Values estimated by a neural network for real and hypothetical materials

ML-r2SCAN run on Mg2CuIn8 (space group P4/mmm, tetragonal) finished: bare Drude plasma energy = 7.7 eV
ML-r2SCAN+rVV10 run on Y2SnAs4 (space group P-4m2) finished: bare Drude plasma energy = 4.5 eV